Machine-learning estimates, not calculations

With surrogate HSE06, we obtain for Cl incorporated on the C sublattice neighboring a vanadium interstitial in 4H-silicon carbide (remark: shallow levels aren't counted) a transition level above valence band (+5/+4) of 0.38 eV.